Approximate values from a learned model for known or invented materials

Al(001)/tugarinovite-type MoO$_2$($\bar{1}$01) interface
functional: ML-r2SCAN+rVV10
remark: this method failed a lab check
interface separation energy: 2.05 J/m²

Pb(001) on N-ended Ta2N(0001) (ε-Fe2N structure)
functional: ML-r2SCAN+rVV10
remark: this method failed a lab check
interface separation energy: 0.78 J/m²

Ni(111)/Ti-terminated Mn5Si3-type Ti$_5$Si$_3$(0001) interface
functional: ML-r2SCAN+rVV10
remark: this method failed a lab check
interface separation energy: 4.17 J/m²

Re(0001)/SiO$_2$(100) (rutile type) interface
functional: ML-r2SCAN+rVV10
remark: this method failed a lab check
interface separation energy: 0.57 J/m²

Tl(0001)/lithium niobate-type LiTaO$_3$(11$\bar{2}$0) interface
functional: ML-r2SCAN+rVV10
remark: this method failed a lab check
interface separation energy: 0.44 J/m²

Pd(111)/Zr-terminated 211 MAX-type Zr$_2$SnC(0001) interface
functional: ML-r2SCAN+rVV10
remark: this method failed a lab check
interface separation energy: 5.37 J/m²

CoAl(110)/antifluorite-type Li$_2$O(111) interface
functional: ML-r2SCAN+rVV10
remark: this method failed a lab check
interface separation energy: 0.55 J/m²

NiAl(110)/ilmenite-type ZnTiO$_3$(10$\bar{1}$4) interface
functional: ML-r2SCAN+rVV10
remark: this method failed a lab check
interface separation energy: 1.22 J/m²

Ta(110) on SnO2(110) (rutile structure)
functional: ML-r2SCAN+rVV10
remark: this method failed a lab check
interface separation energy: 3.52 J/m²

Al$_3$Sc(111)/FeB-type TiB(101) interface
functional: ML-r2SCAN+rVV10
remark: this method failed a lab check
interface separation energy: 3.13 J/m²

TiN(001)/CrB-type YSi(010) interface
functional: ML-r2SCAN+rVV10
remark: this method failed a lab check
interface separation energy: 1.35 J/m²

Y(0001)/antifluorite-type Li$_2$O(110) interface
functional: ML-r2SCAN+rVV10
remark: this method failed a lab check
interface separation energy: 1.43 J/m²